{"formula": "BeCa2As2", "sg": "Cmc21", "case": "at 300 kelvin", "xc": "ML-r2SCAN+rVV10", "frequency below which heat is carried (50%) [cm-1]": 67.0}
{"formula": "VBi2CsO6", "sg": "P21/m", "xc": "ML-HSE06", "predicted least direct gap with spin-orbit coupling [eV]": 3.79}